Surrogate-model predictions (not calculations)

Q: What does ML-DFT (r2SCAN) give for neutral Va$_{\mathrm{Ru}}$ in YbRuC$_2$ (Amm2) (Ru-rich)?
A: The formation energy is 1.8 eV.

Task: estimate the ML-DFT (r2SCAN) result for a neutral Mg vacancy in MgS (Fm-3m) (Mg-rich).
Answer: formation energy 6.0 eV

Q: What does ML-DFT (r2SCAN) give for a neutral Ga vacancy in Ru2HfGa (I4/mmm) (Ga-rich)?
A: The formation energy is 3.7 eV.

Q: What does ML-r²SCAN+rVV10 give for neutral Va$_{\mathrm{Sb}}$ in BaPdSb (P6$_3$/mmc) (Sb-rich)?
A: The formation energy is 2.4 eV.

Task: estimate the ML-DFT (r2SCAN) result for neutral Va$_{\mathrm{O}}$ in TlCdB$_5$O$_{10}$ (I4) (O-rich).
Answer: formation energy 2.3 eV

Q: What does ML-r²SCAN+rVV10 give for neutral Va$_{\mathrm{Sn}}$ in Sc$_2$Ga$_3$Sn$_2$Sb$_2$S$_{14}$ (P1) (Sn-rich)?
A: The formation energy is 1.7 eV.

Q: What does ML-DFT (r2SCAN) give for neutral Va$_{\mathrm{Al}}$ in CsAlSi (P4/nmm) (Al-rich)?
A: The formation energy is 1.7 eV.

Task: estimate the ML-DFT (r2SCAN) result for neutral Va$_{\mathrm{I}}$ in Nb$_5$I$_6$ (Cmmm) (I-rich).
Answer: formation energy 2.4 eV

Q: What does ML-r²SCAN+U give for neutral Va$_{\mathrm{O}}$ in ZnNiGe$_2$O$_6$ (C2/c) (O-rich)?
A: The formation energy is 3.6 eV.

Task: estimate the ML-DFT (r2SCAN) result for neutral Va$_{\mathrm{Se}}$ in KYPd$_6$Se$_8$ (Pm-3) (Se-rich).
Answer: formation energy 2.5 eV

Q: What does ML-r²SCAN+U give for neutral Va$_{\mathrm{O}}$ in Ca$_{17}$O$_4$(AsO$_6$)$_2$(AsO$_4$)$_4$ (P2/m) (O-rich)?
A: The formation energy is 1.6 eV.

Q: What does ML-DFT (r2SCAN) give for neutral Va$_{\mathrm{O}}$ in Sr$_5$LiNiHg$_{12}$O$_{21}$ (P6$_3$/mmc) (O-rich)?
A: The formation energy is 0.5 eV.